formula & symmetry & case & theory & result \\
\hline
TlCrF$_3$ & C2/m, monoclinic & - & ML-r2SCAN+U shifted to the HSE06 gap & direct-transition absorption coefficient α(589 nm) 0.0 per μm \\
NaAgPbW$_2$O$_9$ & P$\bar{3}$m1, trigonal & - & ML-r²SCAN & C$_{33}$ 73 GPa \\
Ir$_2$Se$_3$ & Pbcn, orthorhombic & (0 1 0) face, from the bulk band edges & ML-r²SCAN & E$_{vac}$ − E$_{CBM}$ 4.75 eV \\
BaZn$_2$GaSi & I4mm, tetragonal & - & ML-r²SCAN & estimated band gap including spin-orbit coupling 0.00 eV \\
Ac2MnInO5 & Pnma & at 300 K & ML-r2SCAN+U & κ$_{ph}$ with boundary scattering for 100 nm grains 2.06 W/m·K \\
CuSn$_6$Bi$_2$ & P$\bar{6}$2m, hexagonal & - & ML-r2SCAN+rVV10 & maximum ρλ over the transport axes 17.0 ×10⁻¹⁶ Ω m² \\
Sc$_2$NbCo$_2$ & Immm, orthorhombic & - & ML-r²SCAN & rms Fermi velocity ⟨v_F²⟩^(1/2) 3.30 ×10⁵ m/s \\
CrSnF$_7$ & Imma, orthorhombic & - & ML-r2SCAN+U & Pugh's ductility index (B/G) 1.227 \\
ZrAgSr$_2$ & Pnma, orthorhombic & - & ML-r²SCAN & average imaginary part of the interband relative permittivity (800–2500 nm) 31.9 \\
Ru$_2$CrGaO$_6$ & P1, triclinic & - & ML-r2SCAN+U and HSE06 & largest longitudinal piezoelectric voltage constant 39 mV m/N \\
Er5Ni3Al3Ge4 & Pmmn & - & ML-r²SCAN & electronic density of states at the Fermi level N(E$_F$) 0.285 per eV per atom \\
Rb$_2$USN$_4$ & P2/m, monoclinic & - & ML-r2SCAN shifted to the HSE06 gap & zero-frequency electronic birefringence Δn(0) 0.51 \\